Estimates, from a fitted model

Each compound, then its ML-estimated atomic volume [Å³]
KUCrH3O8 13.6
TmPuAl 25
KZn2Ru2Th4I2O24 14.6
KU2CuSe4 26
PaI3Se 38
U2P6O19 14.6
Na2U2Sc3O23 15.4
monoclinic At2Br (C2) 40
ThMgSe3 25
monoclinic BiPa2C6Cl7O6 (P21/c) 23
Hg3U12PO40 15.8
ThP2H2PdO8 13.0
PuPtI 28